Properties predicted by machine learning for materials that may not exist

amorphous Si84Cu16 oxynitride with 42% N; ML-r2SCAN with HSE06's shift (remark: a learned potential made the glass; this method failed a lab check); predicted band gap energy by the Tauc method 4.17 eV